Approximate values: calculated results with some random noise added.

The approximate r2SCAN meta-GGA result for the E(solute at interface) − E(solute in bulk Si<sub>0.75</sub>Ge<sub>0.25</sub>) of Zn in place of Ge or Si at the interface of Si0.75Ge0.25 on Si(001) (1.69×10¹⁴ per cm²) (remark: the alloy is an ordered stand-in) is 0.00 eV.
Note on a film of crystalline Mo<sub>3</sub>NbN<sub>4</sub> on a-Al<sub>2</sub>O<sub>3</sub>, with 4.5 interfacial O atoms per nm² (remark: a learned potential made the glass): work per unit area to separate the interface without relaxation with approximate r2SCAN meta-GGA is 3.54 J/m2.
With approximate HSE06 hybrid DFT, the (+/0) defect level above the top of the valence band for the Si<sub>Zr</sub>–Ga<sub>Zr</sub> complex in monoclinic zirconium oxide (remark: the host may rearrange around Ga_Zr–Si_Zr(+1)) is 0.31 eV.
Note on the Y<sub>Zr</sub>–Al<sub>Zr</sub> complex in HZO (HfZrO<sub>4</sub>) (Pc, no. 7, an ordered alloy): pairing energy (positive = bound) for neutral defects with approximate HSE06 hybrid DFT is about 2.04 eV.
Using approximate r2SCAN meta-GGA, we find that the E(solute at interface) − E(solute in bulk GaAs) for a substitutional Cd impurity (Ga or In site) at the In<sub>0.5</sub>Ga<sub>0.5</sub>P/GaAs(001) interface (1.56×10¹⁴ per cm²) is about -0.1 eV.
Estimated E<sub>c</sub>(InGaP<sub>2</sub>) - E<sub>c</sub>(InS) for tetragonal InGaP<sub>2</sub>(100) [zincblende (110)]/orthorhombic indium monosulfide (010) (approximate r2SCAN+rVV10 with HSE06 band edges): about -0.04 eV.
The predicted E<sub>c</sub>(AlOCl) - E<sub>c</sub>(PtSe<sub>2</sub>) for a bilayer with aluminum oxychloride on top of platinum diselenide, using approximate r2SCAN+rVV10 with HSE06 band edges, is 2.3 eV.
Here the band offset shift (GaAs − Ge) for the GaAs/Ge(001) heterojunction with S replacing an interfacial Ge atom (1.55×10¹⁴ per cm²) is given by approximate r2SCAN meta-GGA as 0.42 eV.
For the Zn<sub>Si</sub>–Zn<sub>Si</sub> complex in silicon (Si), the (-/2-) defect level below the bottom of the conduction band expected from approximate HSE06 hybrid DFT is 0.4 eV.
Note that the approximate r2SCAN meta-GGA E(solute at interface) − E(solute in bulk In<sub>0.5</sub>Al<sub>0.5</sub>As) for a substitutional Ge impurity (Al or In site) at the In<sub>0.5</sub>Al<sub>0.5</sub>As/InP(001) interface (1.43×10¹⁴ per cm²) is -0.06 eV.
At the approximate r2SCAN meta-GGA level, the energy barrier for three-dimensional migration for Sn<sub>i</sub> diffusion in gallium antimonide (GaSb) (+2 charge state) is about 1.15 eV.
For Re(0001) on MoO2(100) (tugarinovite structure), the work of separation expected from approximate r2SCAN+rVV10 is 2.07 J/m2.
Note that the approximate HSE06 hybrid DFT metastable (4+/3+) defect level above the top of the valence band for the V<sub>O</sub>–C<sub>O</sub> complex in HZO (HfZrO<sub>4</sub>) (Pc, no. 7, an ordered alloy) is 2.4 eV.
In this work, the partition energy ΔE<sub>part</sub> (Si<sub>0.75</sub>Ge<sub>0.25</sub> − Si) for Mg_Ge or Mg_Si at the Si<sub>0.75</sub>Ge<sub>0.25</sub>/Si(001) interface (1.69×10¹⁴ per cm²) (remark: the alloy is an ordered stand-in) at the approximate HSE06 hybrid DFT level is about -0.34 eV.
For a Σ19(116) grain boundary in W with B in hole 2, the approximate HSE06 (Ansatz, on a learned potential's structure, coarse mesh) per-defect segregation energy is -4.3 eV.
The approximate r2SCAN+rVV10 data give the work of separation for Cmce KO(111) on P63mc CuI(10-10) as 0.18 J/m2.
Next is interstitial vanadium diffusion in germanium (Ge) (+2 charge state, unpaired electrons: 3), where approximate HSE06 hybrid DFT puts the energy barrier for three-dimensional migration at 1.03 eV.
